## trigonal IrGaBiO₆ in P3̄1c, (101̄2) surface
ML-r²SCAN results
E_vac − EF: 6.2 eV

## tetragonal SmAgTe₂ in P4/mmm, (210) surface
ML-r2SCAN+rVV10 results
E_vac − EF: 4.5 eV

## orthorhombic Zn₂PtCe in Cmcm, (010) surface
ML-r²SCAN results
E_vac − EF: 2.8 eV

## orthorhombic Pd₃Ni₃Mo₂W in Pmmn, (001) surface
ML-r²SCAN results
E_vac − EF: 4.9 eV